Estimated by a model fitted to DFT

With ML-estimated r2SCAN, we obtain for Fe(i) migration in polar orthorhombic hafnium dioxide (q=+2) a migration barrier of 2.66 eV. With estimated HSE06, we obtain for the molybdenum–indium complex (Mo(In)–In(O)) in bixbyite indium sesquioxide a binding energy (positive if they attract) (In_O(+3) + Mo_In(+2) → In_O–Mo_In(+5)) of -1.3 eV. With estimated HSE06, we obtain for the silicon–sodium complex (Si(Ga)–Na(In)) in IGZO (P2/m, #10) (ordered alloy structure) a binding energy (positive if they attract) (Fermi level at the valence band's top) of 0.16 eV. Calculations on the chromium–oxygen complex (Cr(i)–O(La)) in A-lanthanum(III) oxide with surrogate HSE06 yield a binding energy (positive if they attract) (O_La(-4) + Cr_i(0) → O_La–Cr_i(-4)) of 2.41 eV. With ML-estimated HSE06, we obtain for the zinc–tin complex (Zn(Al)–Sn(Al)) in alpha-aluminium oxide (remark: shallow levels aren't counted) a transition level above valence band (+1/0) of 0.5 eV. With ML-HSE06, we obtain for the silicon–lithium complex (Si(N)–Li(Si)) in beta-silicon nitride (P63/m, #176) a binding energy (positive if they attract) (Li_Si(-1) + Si_N(+1) → Li_Si–Si_N(0)) of 5.52 eV. With estimated r2SCAN, we obtain for indium-vacancy-assisted migration of indium-site rhenium in indium(III) phosphide (q=+1) a migration barrier of 2.24 eV. Calculations on the nickel–vacancy complex (Ni(i)–V(Si)) in silicon with surrogate HSE06 yield a binding energy (positive if they attract) (v_Si(-2) + Ni_i(0) → v_Si–Ni_i(-2)) of 1.5 eV. Calculations on the magnesium–arsenic complex (Mg(Sn)–As(O)) in tetragonal rutile stannic oxide with surrogate HSE06 yield a binding energy (positive if they attract) (between neutral defects) of 3.53 eV. With estimated HSE06, we obtain for Sn(i) migration in gallium(III) arsenide (q=+1) a migration barrier of 1.03 eV. With surrogate HSE06, we obtain for the hydrogen–lutetium complex (H(i)–Lu(Si)) in low quartz (silicon dioxide) (remark: shallow levels aren't counted) a transition level above valence band (+2/+1) of 0.01 eV. Calculations on the manganese–sulfur complex (Mn(i)–S(Sb)) in gallium antimonide with estimated HSE06 (remark: shallow levels aren't counted) yield a transition level above valence band (+1/0) of 0.53 eV. Calculations on the strontium–lithium complex (Sr(Zr)–Li(Zr)) in monoclinic zirconium oxide with ML-predicted HSE06 yield a binding energy (positive if they attract) (Li_Zr(0) + Sr_Zr(0) → Li_Zr–Sr_Zr(0)) of 1.6 eV. With ML-predicted HSE06, we obtain for P on C's site next to a vacancy of C in 4H-SiC (P63mc) a binding energy (positive if they attract) (Fermi level at mid-gap) of 0.46 eV. Calculations on the fluorine–selenium complex (F(i)–Se(O)) in beta-gallia (C2/m, #12) with ML-HSE06 yield a binding energy (positive if they attract) (between neutral defects) of 0.75 eV. Calculations on Sb on Zn's site next to interstitial Cl in ZnTe (F-43m) with estimated HSE06 yield a binding energy (positive if they attract) (Sb_Zn(0) + Cl_i(-1) → Sb_Zn–Cl_i(-1)) of 0.26 eV.